Neural-network predictions for real and hypothetical materials (not calculations)

Q: What does ML-r2SCAN give for In/Zr site exchange in Zr2InN MAX phase (charge: 0)?
A: The swap energy ΔE_swap for two nearby atoms is 3.81 eV.

Task: estimate the ML-r2SCAN result for Ir and Sn on each other's sites in Ir3Sn [Pm-3m] (charge: 0).
Answer: swap energy ΔE_swap for two nearby atoms 1.64 eV

Q: What does ML-r²SCAN+U give for Ge/Ni site exchange in K2Ni3Ge5O14 [P-1, triclinic] (charge: 0)?
A: The swap energy ΔE_swap for two nearby atoms is 2.24 eV.

Q: What does ML-r²SCAN+rVV10 give for Ag/Hg site exchange in Tl2Ag4Hg3Ge3O12 [C2/c, monoclinic] (charge: 0)?
A: The swap energy ΔE_swap for two nearby atoms is 0.55 eV.

Q: What does ML-r²SCAN+rVV10 give for Cd and As on each other's sites in CdZnSbAs [R-3] (charge: 0)?
A: The swap energy ΔE_swap for two nearby atoms is 1.64 eV.

Task: estimate the ML-r2SCAN result for Y/Ni site exchange in YNi5 [F-43m, cubic] (charge: 0).
Answer: swap energy ΔE_swap for two nearby atoms 2.73 eV

Task: estimate the ML-r2SCAN result for Pb/Ru site exchange in Ru2Pb [Pnma, orthorhombic] (charge: 0).
Answer: swap energy ΔE_swap for two nearby atoms 1.44 eV

Q: What does ML-r2SCAN give for Sr and Ni on each other's sites in SrNiP [P-62m] (charge: 0)?
A: The swap energy ΔE_swap for two nearby atoms is 3.70 eV.

Task: estimate the ML-r2SCAN result for Al/Cu site exchange in copper dialuminide [I4/mcm, tetragonal] (charge: 0).
Answer: swap energy ΔE_swap for two nearby atoms 1.11 eV

Task: estimate the ML-r2SCAN result for Ga/Se site exchange in BiGaSe3 [C2/m, monoclinic] (charge: 0).
Answer: swap energy ΔE_swap for two nearby atoms 3.13 eV

Q: What does ML-r2SCAN give for I/K site exchange in K2AcIO6 [Fm-3m, cubic] (charge: 0)?
A: The swap energy ΔE_swap for two nearby atoms is 5.03 eV.

Q: What does ML-r2SCAN give for Sr and Cu on each other's sites in SrCu4P2 [P42/mnm] (charge: 0)?
A: The swap energy ΔE_swap for two nearby atoms is 4.44 eV.

Task: estimate the ML-r2SCAN result for Al/Mo site exchange in Mo8Al2Si [C2/m, monoclinic] (charge: 0).
Answer: swap energy ΔE_swap for two nearby atoms 0.79 eV

Task: estimate the ML-r2SCAN result for Hf/Si site exchange in Hf7SiMoO19 [P1, triclinic] (charge: 0).
Answer: swap energy ΔE_swap for two nearby atoms 1.20 eV

Q: What does ML-r²SCAN+rVV10 give for Cs/Te site exchange in dicesium telluride [Cmcm, orthorhombic] (charge: 0)?
A: The swap energy ΔE_swap for two nearby atoms is 3.31 eV.

Task: estimate the ML-r2SCAN result for Ir/Sn site exchange in LaIrSn5 [P4/mmm, tetragonal] (charge: 0).
Answer: swap energy ΔE_swap for two nearby atoms 2.34 eV

Q: What does ML-r2SCAN give for C/Pd site exchange in Pd5C2 [C2/c, monoclinic] (charge: 0)?
A: The swap energy ΔE_swap for two nearby atoms is 5.08 eV.

Q: What does ML-r2SCAN give for Nb and Ta on each other's sites in HfTa2Nb [Immm] (charge: 0)?
A: The swap energy ΔE_swap for two nearby atoms is -0.04 eV.

Q: What does ML-r2SCAN give for Ag/Mg site exchange in Ag2MgSnSe4 [P-42m, tetragonal] (charge: 0)?
A: The swap energy ΔE_swap for two nearby atoms is 0.09 eV.

Q: What does ML-r2SCAN give for Ir/Sn site exchange in Sn3IrS6O2 [Immm, orthorhombic] (charge: 0)?
A: The swap energy ΔE_swap for two nearby atoms is 0.94 eV.

Task: estimate the ML-r²SCAN+rVV10 result for B/Ba site exchange in BaB2Se4 [I4/m, tetragonal] (charge: 0).
Answer: swap energy ΔE_swap for two nearby atoms 5.30 eV

Q: What does ML-r2SCAN give for Mg/Pt site exchange in MgMnAl2Cu3Pt5 [P1, triclinic] (charge: 0)?
A: The swap energy ΔE_swap for two nearby atoms is 0.89 eV.

Q: What does ML-r2SCAN give for Pd/Sb site exchange in Hf3Ta3Sb2Pd [P-62m, hexagonal] (charge: 0)?
A: The swap energy ΔE_swap for two nearby atoms is 1.44 eV.

Q: What does ML-r2SCAN give for Al and Sr on each other's sites in Sr3Al2Ge3 [Cmcm] (charge: 0)?
A: The swap energy ΔE_swap for two nearby atoms is 2.52 eV.

Q: What does ML-r2SCAN give for Pd/Ca site exchange in CaMn3Pd2 [P21212, orthorhombic] (charge: 0)?
A: The swap energy ΔE_swap for two nearby atoms is 1.78 eV.

Task: estimate the ML-r2SCAN result for La/As site exchange in La5As4 [C2/m, monoclinic] (charge: 0).
Answer: swap energy ΔE_swap for two nearby atoms 5.17 eV

Task: estimate the ML-r²SCAN+rVV10 result for Ag and In on each other's sites in AgInSe2 [I-42d] (charge: 0).
Answer: swap energy ΔE_swap for two nearby atoms 1.07 eV

Q: What does ML-r2SCAN give for Nb/Ga site exchange in Nb3Ga [P63/mmc, hexagonal] (charge: 0)?
A: The swap energy ΔE_swap for two nearby atoms is 0.93 eV.

Task: estimate the ML-r2SCAN result for Co/Ge site exchange in ZrCo6Ge4 [R-3m, rhombohedral] (charge: 0).
Answer: swap energy ΔE_swap for two nearby atoms 1.55 eV

Task: estimate the ML-r2SCAN result for Pt/Al site exchange in Er4ScAl7VPt7 [P4/nmm, tetragonal] (charge: 0).
Answer: swap energy ΔE_swap for two nearby atoms 1.49 eV

Task: estimate the ML-r2SCAN result for O and As on each other's sites in As2O5 [C2/c] (charge: 0).
Answer: swap energy ΔE_swap for two nearby atoms 9.67 eV

Task: estimate the ML-r2SCAN result for Ca/Sr site exchange in SrCa2MoO6 [P21/c, monoclinic] (charge: 0).
Answer: swap energy ΔE_swap for two nearby atoms 0.10 eV